zinc telluride (001)–TaCr2 interface by ML-r²SCAN with HSE06 band edges (remark: this method failed a lab check) => electron barrier 1.35 eV
indium arsenide (110)–HfRh3 interface by ML-r²SCAN with HSE06 band edges (remark: this method failed a lab check) => electron barrier -0.37 eV
aluminum nitride (000-1)–Mg2Au interface by ML-r²SCAN with HSE06 band edges (remark: this method failed a lab check) => electron barrier 2.09 eV
4H-SiC(000-1)–ScPd2Ga interface by ML-r²SCAN with HSE06 band edges (remark: this method failed a lab check) => electron barrier 1.49 eV
PtSn4 on AlSb(001) by ML-r²SCAN with HSE06 band edges (remark: this method failed a lab check) => electron barrier 0.94 eV
gallium phosphide (100)–TaRu interface by ML-r²SCAN with HSE06 band edges (remark: this method failed a lab check) => electron barrier 1.13 eV
Zr2Si on SiGe(110) by ML-r²SCAN with HSE06 band edges (remark: this method failed a lab check) => electron barrier 0.56 eV
aluminum antimonide (001)–TiGa3 interface by ML-r²SCAN with HSE06 band edges (remark: this method failed a lab check) => electron barrier 0.97 eV